# Values estimated by a neural network (not calculations)

Na2LiInF6 (#82) by ML-r²SCAN => m_h 12.7 m0
Zr2PaPuN6 (P21/c) by ML-r²SCAN => m_h 2.30 m0
MgB2O2(OH)4 (#15) by ML-r²SCAN => m_h 6.3 m0
K2DyTm3Np3AlO18 (#29) by ML-r²SCAN => m_h 14.9 m0
CuPdSbS3 (#1) by ML-r²SCAN => m_h 0.93 m0
SrNp(PO4)2 (Cmce) by ML-r²SCAN => m_h 19.6 m0
CrK3F9 (#9) by ML-r²SCAN => m_h 17.8 m0
LiBaScO3 (Cmcm) by ML-r²SCAN => m_h 1.98 m0
Ra2InSb2F (#19) by ML-r2SCAN+rVV10 => m_h 0.62 m0
Na3InCl6 (#14) by ML-r2SCAN+rVV10 => m_h 6.9 m0
SrCuAgSnSe4 (P-1) by ML-r2SCAN+rVV10 => m_h 0.74 m0
La3LuO6 (R3) by ML-r2SCAN, averaged at 300 K, over all directions => avg. m_h* 3.4 m0
Ca5I2O12 (P-1) by ML-r²SCAN => m_h 8.0 m0
Sr4PBr5 (#12) by ML-r2SCAN+rVV10 => m_h 1.39 m0
KNa2YSc2Se6 (#14) by ML-r²SCAN => m_h 0.67 m0
BaMo2F8 (#71) by ML-r2SCAN+U => m_h 11.8 m0